crystal, space group, system, functional, remark, result
LaIr3P, "I4mm, No. 107", -, ML-r2SCAN meta-GGA, -, bulk elastic modulus 206 GPa
SrCaFe2O5, "P-3m1, No. 164", at a temperature of 300 K, ML-r²SCAN+U, -, lattice thermal conductivity without isotope scattering 3.3 W m⁻¹ K⁻¹
Ba2BeCdTe2S2, "P1, No. 1", at a temperature of 300 K, ML-r2SCAN meta-GGA, -, lattice thermal conductivity without isotope scattering 1.18 W m⁻¹ K⁻¹
Rh(110) contact to PtTe2 monolayer, -, -, ML-r²SCAN+rVV10, -, ideal work of separation (unrelaxed) 2.33 J/m2
BiSe2 bilayer, -, -, ML-r²SCAN+rVV10, this method failed a lab check, W_sep 0.338 J/m2
LaRhSi2 (041), "Cmcm, No. 63", -, ML-r2SCAN meta-GGA, -, surface formation energy 1.32 J/m2
hexagonal Zr(10-11)/tetragonal YVO4(100) interface, -, -, ML-r²SCAN+rVV10, this method failed a lab check, ideal work of separation 2.47 J/m2
"GaAs/InxGa1−xP (x = 0.1875) heterojunction, (001) orientation, at the in-plane lattice constant of In0.125Ga0.875As", -, -, ML-HSE06 + SOC, this method failed a lab check, hole barrier from GaAs into In0.1875Ga0.8125P 0.31 eV
cubic NbIr3(110) contact to rhombohedral ZnSnF6(01-12), -, -, ML-r²SCAN+rVV10 with HSE06 band edges, this method failed a lab check, n-type Schottky barrier height 0.59 eV
amorphous SiO2/HfO2 with an oxide layer of 75% Ta and 25% Al, -, -, ML-r2SCAN meta-GGA, a learned potential made the glass; this method failed a lab check; the HfO2 is largely crystalline, threshold voltage shift ΔVth -0.032 V
Eu2GeS4, "P21/m, No. 11", "interchange of one Eu atom and one S atom, charge: 0", ML-r2SCAN meta-GGA, -, close anti-site pair energy 4.94 eV
Li3NbO4, "I-43m, No. 217", point defect Cr_{Li}, ML-HSE06 hybrid DFT, further charges may be stable, (-/0) acceptor level above the valence band 4.77 eV
CaGa2Se4, "Fddd, No. 70", "point defect H_{i}, at the chemical potential limit most favorable to the defect", ML-r²SCAN with HSE06 band edges, further charges may be stable, defect formation energy E^f for a mid-gap Fermi level 1.90 eV
amorphous As47Sr36Al17 oxide, -, -, an ML model of a learned potential, -, density (d) 3.93 g/cc
bilayer HgBi2S4, -, -, ML-r²SCAN+rVV10, this method failed a lab check, W_sep 0.501 J/m2
K3Na2RbBr6, "Pc, No. 7", -, ML-r²SCAN+rVV10, -, hole mass 4.5 mₑ
Li3BiS3, "R-3, No. 148", -, ML-r2SCAN meta-GGA, without LO-TO splitting, highest-frequency Γ mode without LO–TO splitting 379 1/cm
Ca3PrZn3In19Ni, "P3m1, No. 156", -, ML-r2SCAN meta-GGA, -, plasma frequency 4.11 eV
NbRhTe4 bilayer, -, -, ML-r²SCAN+rVV10, this method failed a lab check, W_sep 0.367 J/m2
Nb3IrS8 bilayer, -, -, ML-r²SCAN+rVV10, this method failed a lab check, W_sep 0.354 J/m2
amorphous SiO2–HfO2 dielectric stack incorporating a layer of Sc–Zr–O with cation fractions of 50% Sc and 50% Zr, -, -, ML-r2SCAN meta-GGA, a learned potential made the glass; this method failed a lab check; the HfO2 is largely crystalline, threshold voltage shift ΔVth -0.088 V
Ga2Si2O7, "P21/c, No. 14", "point defect Cu_{Ga}, at the chemical potential limit most favorable to the defect", ML-r²SCAN with HSE06 band edges, further charges may be stable, defect formation energy E^f for a mid-gap Fermi level 0.88 eV
Ti3Co (310), "Pm-3n, No. 223", -, ML-DFT (PBEsol), -, surface formation energy 2.22 J/m2
Sr2Co(CO3)Cl5, "P21/c, No. 14", -, ML-HSE06 hybrid DFT, -, estimated band gap 4.18 eV
Ag2MgF4, "Cmmm, No. 65", -, ML-r2SCAN meta-GGA, -, hole mass 2.96 mₑ
cubic Ta(100) contact to monoclinic ScAl3N4(010) [wurtzite (11-20)], -, -, ML-r²SCAN+rVV10 with HSE06 band edges, this method failed a lab check, n-type Schottky barrier height 1.94 eV
La(001) on Al-terminated 211 MAX-type Ta2AlC(0001), -, -, ML-r²SCAN+rVV10, this method failed a lab check, ideal work of separation 2.45 J/m2
Mg16S15Br, "I-43m, No. 217", -, ML-r2SCAN meta-GGA, -, rigidity modulus 17.2 GPa
crystalline WYC2/amorphous Al2O3, -, -, ML-r2SCAN meta-GGA, a learned potential made the glass, work of separation W_sep without relaxation 2.52 J/m2
amorphous As62Mg38 oxide, -, -, an ML model of a learned potential, -, density (d) 3.51 g/cc
Lu2Sc2C3, "C2, No. 5", -, ML-r²SCAN+rVV10, -, formation energy per atom -0.54 eV/atom
Nb2Mo2C3, "P1, No. 1", -, ML-r2SCAN meta-GGA, -, formation energy per atom -0.37 eV/atom